These calculated values have been blurred a little, so none is exact.

[approximate DFT-HSE06] The impurity energy at the interface relative to the Ge interior for H in an interfacial interstitial site of the Ge-on-Si(111) heterostructure (1.95×10¹⁴ per cm²) is 0.00 eV.
With approximate DFT-HSE06, the impurity energy at the interface relative to the Ge interior for the Ge/Si$_{0.25}$Ge$_{0.75}$(001) heterojunction with an interfacial Ge or Si atom replaced by As (1.59×10¹⁴ per cm²) (remark: the alloy is an ordered stand-in) is -0.04 eV.
Method: approximate DFT-r2SCAN; property: E$_{seg}$ (relative to bulk Si$_{0.75}$Ge$_{0.25}$); structure: substitutional B on Ge or Si sites at the Si/Si$_{0.75}$Ge$_{0.25}$(001) heterointerface (0.83×10¹⁴ per cm²) (remark: the alloy is an ordered stand-in); value: about 0.1 eV.
For Te in place of Ge or Si at the interface of Si0.5Ge0.5 on Si(110) (0.6×10¹⁴ per cm²) (remark: the alloy is an ordered stand-in), the impurity energy at the interface relative to the Si interior at the approximate DFT-r2SCAN level of theory is about -0.09 eV.
We report the approximate DFT-r2SCAN E$_{seg}$ (relative to bulk InP) for substitutional Fe on the Al or In site at the In$_{0.5}$Al$_{0.5}$As/InP(001) heterointerface (1.43×10¹⁴ per cm²) as about 0.0 eV.
The approximate DFT-HSE06 result for the E$_{seg}$ (relative to bulk Al$_{0.5}$Ga$_{0.5}$As) of substitutional Si on the Al or Ga site at the Al$_{0.5}$Ga$_{0.5}$As/GaAs(001) heterointerface (1.56×10¹⁴ per cm²) is -0.1 eV.
Density functional theory with approximate DFT-r2SCAN puts the E$_{seg}$ (relative to bulk GaAs) for substitutional Si on the Al or Ga site at the AlAs/GaAs(001) heterointerface (1.56×10¹⁴ per cm²) at 0.0 eV.
Note that the approximate DFT-HSE06 E$_{seg}$ (relative to bulk In$_{0.25}$Ga$_{0.75}$As) for In$_{0.25}$Ga$_{0.75}$As on GaAs(001) with F incorporated interstitially at the interface (1.56×10¹⁴ per cm²) is about -0.01 eV.
